Approximate values from a learned model for known or invented materials (not first-principles results)

With an ML model of a learned potential, we obtain for melt-quenched amorphous Ga39Ge18Te38S5 (at.%) a density of 4.98 g/cm3. With ML-r2SCAN, we obtain for WBaPoO5F2 [P21/c, #14] (for T = 300 K) a lattice thermal conductivity κl in the absence of isotopic disorder of 1.06 W/mK. With ML-r²SCAN+rVV10, we obtain for melt-quenched amorphous (SiO2)0.539(B2O3)0.198(GeO2)0.263 (remark: a learned potential made the glass) an E of 44.7 GPa. Calculations on Ni4B3 on Si(110) with ML-r2SCAN yield an interfacial energy of 0.54 J/m^2. With ML-r²SCAN+U and HSE06, we obtain for CoDy2BaO5 [Immm, #71] a total (electronic + ionic) dielectric constant of 22.7. Calculations on 3C-SiC(110) with a VGe2 overlayer with ML-r2SCAN yield an interfacial energy of 2.41 J/m^2. With ML-r2SCAN, we obtain for Al4PdYGe2 [R-3m, #166] an estimated energy gap of 0.00 eV. Calculations on melt-quenched amorphous Mg5Ge33Sb11Se51 (at.%) with ML-r²SCAN+D3 (remark: a learned potential made the glass) yield a formation energy per atom (ΔEf) of -0.21 eV/atom. Calculations on melt-quenched amorphous Ti66Co21O3H10 (at.%, 2.457 g/cc) with ML-r2SCAN (remark: a learned potential made the glass) yield a static dielectric constant of 16.7. With ML-r²SCAN with HSE06 band edges, we obtain for Se substituting for F (Se_{F}) in LiAsF6 [R-3, #148] (remark: further charges may be stable) a donor level (0/+) above Ev of 3.90 eV. With ML-r2SCAN, we obtain for the (2 1 0) surface of HfP [Pnma, #62] a vacuum work function of 3.81 eV. Calculations on the LaInO3–SrxPb1−xHfO3 (x = 0.5) heterointerface (substrate: Sr0.5Ca0.5HfO3(001)) with an ML model of a dielectric-dependent hybrid + spin-orbit coupling (remark: this method failed a lab check) yield an Ev(LaInO3) - Ev(Sr0.5Pb0.5HfO3) of -0.53 eV. With ML-r2SCAN, we obtain for Ir5Nb3 [Fmm2, #42] a ħω_p of 4.09 eV. With ML-r2SCAN, we obtain for the (1 0 0) surface of PtNi3Si4 [Pmm2, #25] a vacuum work function of 4.89 eV. With an ML model of the study of a defect (r²SCAN+rVV10, against HSE06's band edges), we obtain for interstitial H in CaSc2Se4 [P2/m] (remark: further charges may be stable) a defect formation energy (DFE) with EF at the center of the band gap, under defect-favoring growth conditions of 1.39 eV. With ML-r²SCAN+rVV10, we obtain for the (1 1 0) surface of Al9Ni2Y3 [Immm, #71] a vacuum work function of 4.03 eV.